Approximate values from a learned model:

According to ML-r2SCAN+rVV10 with HSE06 band edges, P21/c SrNb2O6(010) on Fm-3m AgCl(100) has a valence band offset (SrNb$_{2}$O$_{6}$ relative to AgCl) of -1.45 eV.

According to ML-r2SCAN+rVV10 with HSE06 band edges, CdP$_{2}$(100) [Pna2$_{1}$]/Si(100) [Fd$\bar{3}$m] has a valence band offset (CdP$_{2}$ relative to Si) of -0.53 eV.